Task: estimate the ML-r²SCAN+U result for Cu2SrZr3(PO4)6 in No. 1.
Answer: electron band mass 21.8 mₑ

Q: What does ML-r2SCAN give for CeBe3As3 in No. 40?
A: The electron band mass is 0.62 mₑ.

Task: estimate the ML-r²SCAN+rVV10 result for Pb7Sb4S13 in No. 12.
Answer: electron band mass 0.33 mₑ

Q: What does ML-r²SCAN+rVV10 give for C8H12N6NiO6 in No. 14?
A: The electron band mass is 9.9 mₑ.

Task: estimate the ML-r²SCAN+rVV10 result for C38H30Br2O2 in No. 2.
Answer: electron band mass 6.4 mₑ

Task: estimate the ML-r2SCAN result for Cu2Au2TiS4 in No. 132.
Answer: electron band mass 0.83 mₑ

Q: What does ML-r2SCAN give for YAgCdF6 in No. 102?
A: The electron band mass is 0.58 mₑ.

Q: What does ML-r²SCAN+U give for LiV2Fe2AgO8 in No. 63?
A: The electron band mass is 8.1 mₑ.